These notes report only estimates from a machine-learned model of what the named methods would give, not calculations or measurements. Some random noise has been added.

Estimated r2SCAN interface segregation energy (lowest-energy interface site minus semiconductor bulk site) for one Sc atom in an interstitial position at an interface site in the HfZn$_{2}$ (relaxed from COD 7221109)/Si(001) stack (remark: an idealized interface): -2.6 eV.
Estimated dopant segregation energy (positive if the dopant prefers the semiconductor interior to every interface site) for Mg on a host lattice site at the Si(111) face beneath a layer of Cd (hcp) (remark: an idealized interface) (estimated r2SCAN): -1.6 eV.
For a system consisting of Bi at a site normally held by Si at the boundary between Si(110) and a film of YIn$_{3}$ (relaxed from COD 1539399) (remark: an idealized interface), the estimated r2SCAN interface segregation energy is -2.1 eV.
The table lists the estimated r2SCAN segregation energy (best interface site versus semiconductor bulk, negative values favour pile-up) for Be on the Si sublattice at the buried interface of Mo$_{3}$Ge-covered Si(001) (remark: an idealized interface) as about -1.7 eV.
Note that the estimated r2SCAN interfacial segregation energy for a single W interstitial located at the Si(111)/V$_{3}$B$_{2}$ boundary (remark: an idealized interface) is about -2.9 eV.
Property: dopant segregation energy; system: an interface between amorphous Al$_{0.6}$Ti$_{0.4}$O$_{1.7}$ and Si(001) containing an extra H atom between lattice sites (remark: an idealized interface; a learned potential made the glass); estimated r2SCAN value: about -0.9 eV.
Estimated r2SCAN puts the segregation energy (energy change on moving the dopant from inside the semiconductor to its most stable interface site) for a single O interstitial at the plane of contact between Mo and Ge(001) (remark: an idealized interface) at -0.8 eV.
The segregation energy obtained with estimated r2SCAN for K (bcc) on SiGe(110) with interstitial Zr at the interface (remark: an idealized interface) is -1.9 eV.
